Rb₂Au₃ in Immm, (013) surface plane
functional: ML-r2SCAN
surface energy: 0.34 J/m²

C₂₂H₂₂N₂O₆ in P-1
functional: ML-r2SCAN+rVV10
bulk modulus: 14.3 GPa

Nd₂Ni₂In in P4/mbm, (001) surface plane
functional: ML-r2SCAN
surface energy: 1.19 J/m²

AgTa₀.₇₅Nb₀.₂₅O₃/Ba₀.₅Sr₀.₅TiO₃ heterojunction, coherently strained to (001)-oriented PrScO₃
functional: an ML model of a dielectric-dependent hybrid+SOC
remark: this method failed a lab check
hole barrier from the first layer into the second: 0.28 eV

PuS in Fm-3m
functional: ML-r2SCAN
resistivity at 300 K: 32.8 μΩ cm

Ag₂BeCl₄ in Pnma
functional: ML-r2SCAN0
formation energy: -1.16 eV per atom

crystalline AlW on amorphous HfO2 with 7 O/nm² between them
functional: ML-r2SCAN
remark: a learned potential made the glass
unrelaxed work of separation: 3.02 J/m²

rhodium containing dissolved nickel at 650 kelvin
functional: ML-r2SCAN
free energy of segregation to grain boundaries: -0.21 eV

Li₆Mg₃CrGe₂O₁₂ in Pm
functional: ML-r2SCAN+U, with HSE06's ε∞
static dielectric constant: 6.7

AlGaSb (Al fraction 0.1875)/In₀.₄₃₇₅Al₀.₅₆₂₅As₀.₅P₀.₅ heterojunction, coherently strained to (001)-oriented In₀.₃₇₅Al₀.₆₂₅As
functional: ML-HSE06+SOC
remark: this method failed a lab check
electron barrier from the first layer into the second: -0.14 eV

BaIr₂ in I4/mmm, (110) surface plane
functional: ML-r2SCAN
surface energy: 0.76 J/m²

1L Bi₂Se₃/NbC (100)
functional: ML-r2SCAN+rVV10 with HSE06 band edges
remark: this method failed a lab check
electron barrier: -0.89 eV

NiS₂O₇ in C2
functional: ML-r2SCAN
estimated band gap: 2.84 eV

amorphous Fe71B19Zr10
functional: ML-r2SCAN
remark: a learned potential made the glass
formation energy: -0.01 eV/atom

Al-La-Ti-O glass (cation ratio Al:La:Ti = 67:21:12)
functional: ML-r2SCAN
remark: a learned potential made the glass
static dielectric constant: 13.8

CsIn₂CuReF₁₄ in P3
functional: ML-r2SCAN
remark: without LO-TO splitting
highest zone-center phonon frequency: 637 cm⁻¹

CsRbBa₂Hf₂Ta₂O₁₂ in Amm2
functional: ML-r2SCAN
formation energy: -3.26 eV per atom

Ba₃Mg₂Al₃Zn₃Pd in P4/mmm
functional: ML-r2SCAN
plasma frequency: 3.57 eV

HfSi₂ on top of F-terminated diamond (111)
functional: ML-r2SCAN with HSE06 band edges
remark: this method failed a lab check
electron barrier: 0.42 eV

fcc Pt (111) contact to half-Heusler YPtSb (110)
functional: ML-r2SCAN+rVV10 with HSE06 band edges
remark: this method failed a lab check
electron barrier: 0.69 eV

Y-Al-Si-La-O glass (cation ratio Y:Al:Si:La = 38:36:21:5)
functional: ML-r2SCAN
remark: a learned potential made the glass
formation energy: -3.39 eV/atom

TaN-terminated tungsten carbide-type TaN (10−11)–Ta (110) interface
functional: ML-r2SCAN+rVV10
remark: this method failed a lab check
work of separation: 4.25 J/m²

Sb₂Se₃ in P2₁/c, Se_Sb defect
functional: ML-DD-RSH-CAM
remark: further charges may be stable
transition level above valence band (+1/0): 0.71 eV

film of cubic CaS (100) on trigonal La₂O₂Se (0001)
functional: ML-r2SCAN+rVV10 with HSE06 band edges
valence offset (film less substrate): -0.30 eV

LaTa on amorphous ZrO2
functional: ML-r2SCAN
remark: a learned potential made the glass
unrelaxed work of separation: 3.37 J/m²

Rb₆NpO₆ in R-3
functional: ML-r2SCAN
mean lattice thermal conductivity with one isotope of each element at 300 K by the Boltzmann equation in r2SCAN: 1.41 W/(m K)

SrZrO3/Ba0.5Sr0.5Zr0.75Hf0.25O3 on Ba0.5Pb0.5TiO3(001)
functional: an ML model of a dielectric-dependent hybrid+SOC
remark: this method failed a lab check
electron barrier from the first layer into the second: -0.29 eV

ScMnSe₃ in P2₁/m
functional: ML-r2SCAN+rVV10
formation energy: -1.32 eV per atom

amorphous Ge15Te32S23Se30
functional: ML-r2SCAN+rVV10
remark: a learned potential made the glass
density: 4.36 g/cm³

Y₂Cu₃AgGa₄ in P-4m2
functional: ML-r2SCAN
shear modulus: 40.1 GPa

In0.625Ga0.375As0.6875P0.3125/In0.375Al0.375Ga0.25As on InP(001)
functional: ML-HSE06+SOC
remark: this method failed a lab check
electron barrier from the first layer into the second: 0.32 eV

AgV₂S₄ in Cm
functional: ML-r2SCAN
estimated band gap: 0.00 eV